Estimates, from a fitted model

ML-estimated band gap [electron volts]
NH<sub>4</sub>Zn<sub>0.94</sub>Ca<sub>0.06</sub>BSb<sub>2</sub>O<sub>8</sub>: 3.6
La<sub>3</sub>P<sub>0.7</sub>Sb<sub>0.3</sub>O<sub>7</sub>: 4.9
Tb<sub>2</sub>W<sub>3</sub>O<sub>12</sub>: 3.9
Ru<sub>3</sub>MoY<sub>2</sub>O<sub>12</sub>: 0.8
NiSnNa<sub>2</sub>O<sub>4</sub>: 3.0
Ca2SCdO6: 5.0
Au3CuSiSe7 (P63): 0.9
ZnSr<sub>3</sub>GeN<sub>4</sub> (Pnna): 2.2
Te4TlTm: 0.52
Tl2Zn3Se4: 2.0
Li<sub>4</sub>Ba<sub>2</sub>ZnGe<sub>2</sub>N<sub>6</sub>: 2.9
GaSnPdN<sub>3</sub>: 1.3
KMn0.92Zn0.08Sb (P4/nmm): 0.79
SrIn<sub>2</sub>Si<sub>4</sub>Ir<sub>4</sub>: 0.32
Li0.55Ag0.45AlSe2: 3.1
Ag<sub>2</sub>BeGeSe<sub>4</sub>: 2.0
N<sub>0.02</sub>C<sub>0.98</sub>: 3.5
AgAlSe<sub>1.96</sub>S<sub>0.04</sub>: 2.6
Dy<sub>5</sub>KSe<sub>8</sub>: 1.7
GaGeS: 1.7
BiI<sub>2.85</sub>Br<sub>0.15</sub> (R-3): 1.8
Li2Ho2Ti3O10: 3.6
RbTeF0.06Cl2.94: 2.3
Zn<sub>0.85</sub>Mg<sub>0.15</sub>Ga<sub>2</sub>O<sub>4</sub>: 4.6
KCe2CuSe4: 1.6
As<sub>3</sub>CaMnNa<sub>3</sub>: 0.77
Ta<sub>2</sub>CaP<sub>2</sub>O<sub>11</sub>: 4.2
NiBa<sub>3</sub>O<sub>4</sub>: 2.3
AuBe<sub>2</sub>RbO<sub>3</sub>F<sub>2</sub>: 3.1
In<sub>2</sub>Ca<sub>4</sub>Se<sub>2</sub>S<sub>5</sub>: 2.8
Ba0.1Ca0.9Mg2N2: 3.1
V3BiPb2.91Ba0.09O12: 2.5